Surrogate-model predictions

Fm-3m Co2MnSi(111) on Pnnm CrB4(100); surrogate r²SCAN+rVV10; separation work: 5.01 J/m²
film of Ti(0001) on Sr3P2O8(01-15); surrogate r²SCAN+rVV10 (remark: this method failed a lab check: work of separation); separation work: 1.59 J/m²
Pm-3m VRh3(100) on R-3m LiPb(01-12); surrogate r²SCAN+rVV10; separation work: 2.67 J/m²
film of Nb3Sn(110) on TaS2(0001); surrogate r²SCAN+rVV10; separation work: 2.69 J/m²
Pm-3m MgAu(110) on Pm-3m Ba3SnO(100); surrogate r²SCAN+rVV10; separation work: 1.3 J/m²
film of CuAu(101) on Mo2N(100); surrogate r²SCAN+rVV10 (remark: this method has passed no lab check, and failed one on pairs that react); ideal work of separation (W_sep): 2.73 J/m²
film of Au(111) on V6C5(0001); surrogate r²SCAN+rVV10; separation work: 3.12 J/m²
film of KF(100) on CoAl2O4(100); surrogate r²SCAN+rVV10; separation work: 0.83 J/m²
film of ScB12(110) on V8N(110); surrogate r²SCAN+rVV10; separation work: 5.73 J/m²
film of RbGeI3(110) on AlInAs2(100) [zincblende (110)]; surrogate r²SCAN+rVV10; separation work: 0.32 J/m²
film of ScRh3(100) on Na2O(111); surrogate r²SCAN+rVV10 (remark: this method failed a lab check: work of separation); separation work: 0.66 J/m²
P63/m Nb3Se4(11-20) on Fd-3m C(100); surrogate r²SCAN+rVV10 (remark: this method failed a lab check: work of separation); separation work: 1.43 J/m²